# Learned estimates of DFT results for possibly hypothetical materials (not first-principles results)

[ML-DFT (r2SCAN)] crystalline CuZn on an a-ZrO2 substrate, with 2 O/nm² at the interface (remark: a learned potential made the glass; this method failed a lab check): EWF = 4.46 eV
[ML-DFT (r2SCAN)] crystalline IrMg on an a-Al2O3 substrate, with 4.5 O/nm² at the interface (remark: a learned potential made the glass; this method failed a lab check): EWF = 4.22 eV
[ML-DFT (r2SCAN)] Ru3Hf on an a-ZrO2 substrate (remark: a learned potential made the glass; this method failed a lab check): EWF = 4.20 eV
[ML-DFT (r2SCAN)] largely disordered LuTi on amorphous HfO2 with 4.5 O/nm² between them (remark: a learned potential made the glass; this method failed a lab check): EWF = 3.38 eV
[ML-DFT (r2SCAN)] Pd3Sb on an a-HfSiO4 substrate (remark: a learned potential made the glass; this method failed a lab check): EWF = 4.83 eV
[ML-DFT (r2SCAN)] Zn3Sb on amorphous ZrO2 (remark: a learned potential made the glass; this method failed a lab check): EWF = 4.00 eV
[ML-DFT (r2SCAN)] Ag3Sr on an a-Al2O3 substrate (remark: a learned potential made the glass; this method failed a lab check): EWF = 3.36 eV
[ML-DFT (r2SCAN)] largely disordered PdY on amorphous Al2O3 with 7 O/nm² between them (remark: a learned potential made the glass; this method failed a lab check): EWF = 3.57 eV
[ML-DFT (r2SCAN)] crystalline Rh3Pt on amorphous Al2O3 (remark: a learned potential made the glass; this method failed a lab check): EWF = 5.28 eV
[ML-DFT (r2SCAN)] BaRu on an a-Al2O3 substrate, with 2 O/nm² at the interface (remark: a learned potential made the glass; this method failed a lab check): EWF = 3.13 eV
[ML-DFT (r2SCAN)] Al3Au on amorphous ZrO2 with 7 O/nm² between them (remark: a learned potential made the glass; this method failed a lab check): EWF = 3.56 eV
[ML-DFT (r2SCAN)] crystalline PdRe on an a-Al2O3 substrate, with 7 O/nm² at the interface (remark: a learned potential made the glass; this method failed a lab check): EWF = 6.09 eV